ML-DFT (r2SCAN) gives the Ni host with S solute at T = 800 K a Gibbs energy of GB segregation of -1.20 eV. ML-DFT (r2SCAN) gives I in Ag at 650 K a Gibbs energy of GB segregation of -0.62 eV. ML-DFT (r2SCAN) predicts that F in Pt at 400 K has a Gibbs energy of GB segregation of -0.70 eV. ML-DFT (r2SCAN) gives the Al host with O solute at T = 400 K a Gibbs energy of GB segregation of -0.37 eV. ML-DFT (r2SCAN) gives the Co host with C solute at T = 450 K a Gibbs energy of GB segregation of -0.69 eV. ML-DFT (r2SCAN) predicts that the Pt host with S solute at T = 900 K has a Gibbs energy of GB segregation of -1.14 eV. ML-DFT (r2SCAN) gives the Ni host with Ru solute at T = 500 K a Gibbs energy of GB segregation of -0.23 eV. ML-DFT (r2SCAN) predicts that the Ag host with Se solute at T = 500 K has a Gibbs energy of GB segregation of -0.34 eV. ML-DFT (r2SCAN) gives Tc in Ag at 600 K a Gibbs energy of GB segregation of -0.04 eV. ML-DFT (r2SCAN) gives the Pt host with Au solute at T = 700 K a Gibbs energy of GB segregation of -0.15 eV. ML-DFT (r2SCAN) gives the Al host with Na solute at T = 900 K a Gibbs energy of GB segregation of -0.76 eV. ML-DFT (r2SCAN) predicts that the Al host with Cd solute at T = 900 K has a Gibbs energy of GB segregation of -0.37 eV. ML-DFT (r2SCAN) gives the Co host with K solute at T = 500 K a Gibbs energy of GB segregation of -1.89 eV. ML-DFT (r2SCAN) gives Mg in Al at 900 K a Gibbs energy of GB segregation of -0.31 eV. ML-DFT (r2SCAN) predicts that the Al host with C solute at T = 700 K has a Gibbs energy of GB segregation of -0.46 eV. ML-DFT (r2SCAN) predicts that the Al host with Au solute at T = 450 K has a Gibbs energy of GB segregation of -0.46 eV.